Estimated by a model fitted to DFT

WSi2(001) on a Ti3SiC2(10-12) substrate
functional: ML-estimated r2SCAN+rVV10
separation work: 3.26 J/m2

hexagonal Co(0001) on a CuAu(110) substrate
functional: ML-estimated r2SCAN+rVV10
separation work: 3.29 J/m2

P213 RhSi(100) on Fm-3m Ag(100)
functional: ML-estimated r2SCAN+rVV10
separation work: 2.14 J/m2

TiH2(112) on a PtCoO2(01-12) substrate
functional: ML-estimated r2SCAN+rVV10
separation work: 2.5 J/m2

Ag(111) on K-ended KMgF3(001) (cubic perovskite structure)
functional: ML-estimated r2SCAN+rVV10
remark: this method failed a lab check: a work of adhesion's change between two substrates
ideal work of separation (W_sep): 0.28 J/m2

Ta2Si(112) on a TiSi2(010) (Fddd) substrate
functional: ML-estimated r2SCAN+rVV10
separation work: 4.63 J/m2

Fm-3m Ir(111) on Ccce AuSn4(010)
functional: ML-estimated r2SCAN+rVV10
separation work: 2.89 J/m2

SrHg(100) on a Nb4AlC3(0001) substrate
functional: ML-estimated r2SCAN+rVV10
separation work: 2.52 J/m2

ScB2(10−11) (aluminium diboride structure)–Cr(110) interface
functional: ML-estimated r2SCAN+rVV10
remark: this method has passed no lab check, and failed one on pairs that react
ideal work of separation (W_sep): 3.72 J/m2

NbC(001) (rock salt structure)–Sr(111) interface
functional: ML-estimated r2SCAN+rVV10
remark: this method has passed no lab check, and failed one on pairs that react
ideal work of separation (W_sep): 1.44 J/m2

Ti9Se2(010) on a RbSmSe2(10-11) substrate
functional: ML-estimated r2SCAN+rVV10
remark: this method failed a lab check: work of separation
separation work: 0.96 J/m2

YGe(111) on a HoN(100) substrate
functional: ML-estimated r2SCAN+rVV10
remark: this method failed a lab check: work of separation
separation work: 1.34 J/m2

Pm-3m SrTl(100) on Pm-3m RbMnF3(100)
functional: ML-estimated r2SCAN+rVV10
remark: this method failed a lab check: work of separation
separation work: 1.71 J/m2

VN(100) on a SrSe(100) substrate
functional: ML-estimated r2SCAN+rVV10
remark: this method failed a lab check: work of separation
separation work: 0.63 J/m2

I4/mcm CuAl2(101) on Fd-3m Ge(100)
functional: ML-estimated r2SCAN+rVV10
remark: this method failed a lab check: work of separation
separation work: 1.73 J/m2

DyCl3(021) on a PbTi3O7(001) substrate
functional: ML-estimated r2SCAN+rVV10
separation work: 0.31 J/m2